Estimated by a model fitted to DFT

| Crystal | Space group | System | Theory | Result |
|---|---|---|---|---|
| theta-Al2O3 | - | Ga(Al)–Nb(Al) center | surrogate HSE06 | pairing energy (neutral defects, energy released on pairing) 0.07 eV |
| HfZrO4 | Pc | Se(O)–Li(i) center, an ordered alloy | surrogate HSE06 | pairing energy (Se(O) (q = +2) + Li(i) (q = +1) → (Se(O)–Li(i)) (q = +3), energy released on pairing) -0.06 eV |
| ZnO | - | Be(Zn)–N(O) center | ML-estimated HSE06 | pairing energy (Be(Zn) (q = 0) + N(O) (q = 0) → (Be(Zn)–N(O)) (q = 0), energy released on pairing) 0.22 eV |
| 2H-MoS2 | - | F(S)–Sn(Mo) center | ML-estimated HSE06 | pairing energy (neutral defects, energy released on pairing) 1.48 eV |
| m-ZrO2 | - | Be(Zr)–Ga(O) center | surrogate HSE06 | pairing energy (Be(Zr) (q = 0) + Ga(O) (q = +5) → (Be(Zr)–Ga(O)) (q = +5), energy released on pairing) 3.23 eV |
| β-Si3N4 | P6_3/m | Li(Si)–Zn(Si) center | ML-predicted HSE06 | pairing energy (neutral defects, energy released on pairing) 1.29 eV |
| GaN | - | In(Ga)–v(Ga) center | estimated HSE06 | pairing energy (Fermi energy at the valence band edge, energy released on pairing) 0.08 eV |
| diamond cubic Si | Fd-3m | interstitial Cu next to interstitial H | ML-estimated HSE06 | pairing energy (neutral defects, energy released on pairing) 1.68 eV |